## MoS2 monolayer/Nb(110) interface
ML-r2SCAN+rVV10 with HSE06 band edges results
remark: this method failed a lab check
electron barrier: 0.80 eV

## monolayer SnS on HfTe2
ML-r2SCAN+rVV10 with HSE06 band edges results
remark: this method failed a lab check
electron barrier: 1.73 eV

## SnO monolayer/Sc(0001) interface
ML-r2SCAN+rVV10 with HSE06 band edges results
remark: this method failed a lab check
electron barrier: 1.61 eV

## monolayer PdSe2 on Ni(111)
ML-r2SCAN+rVV10 with HSE06 band edges results
remark: this method failed a lab check
electron barrier: 1.03 eV

## WS2 monolayer/VN(100) interface
ML-r2SCAN+rVV10 with HSE06 band edges results
remark: this method failed a lab check
electron barrier: 0.30 eV

## PdSe2 monolayer/Co(0001) interface
ML-r2SCAN+rVV10 with HSE06 band edges results
remark: this method failed a lab check
electron barrier: 1.05 eV

## WSi2N4 monolayer/Zn(0001) interface
ML-r2SCAN+rVV10 with HSE06 band edges results
remark: this method failed a lab check
electron barrier: 0.96 eV

## MoS2 monolayer/TaN(110) interface
ML-r2SCAN+rVV10 with HSE06 band edges results
remark: this method failed a lab check
electron barrier: 0.54 eV

## GaS monolayer/Cu(111) interface
ML-r2SCAN+rVV10 with HSE06 band edges results
remark: this method failed a lab check
electron barrier: 0.55 eV

## MoSSe monolayer (Se side down)/VSe2 interface
ML-r2SCAN+rVV10 with HSE06 band edges results
remark: this method failed a lab check
electron barrier: 1.45 eV

## monolayer GaS on TaN(100)
ML-r2SCAN+rVV10 with HSE06 band edges results
remark: this method failed a lab check
electron barrier: 0.68 eV

## monolayer ZrS2 on PdTe2
ML-r2SCAN+rVV10 with HSE06 band edges results
remark: this method failed a lab check
electron barrier: 0.30 eV

## ZrSe3 monolayer/AuIn2(111) interface
ML-r2SCAN+rVV10 with HSE06 band edges results
remark: this method failed a lab check
electron barrier: 0.35 eV

## MoTe2 monolayer/Ti(0001) interface
ML-r2SCAN+rVV10 with HSE06 band edges results
remark: this method failed a lab check
electron barrier: 0.62 eV

## monolayer BiOCl on Ti(11-20)
ML-r2SCAN+rVV10 with HSE06 band edges results
remark: this method failed a lab check
electron barrier: 0.11 eV

## monolayer PtS2 on CuZn(110)
ML-r2SCAN+rVV10 with HSE06 band edges results
remark: this method failed a lab check
electron barrier: 1.01 eV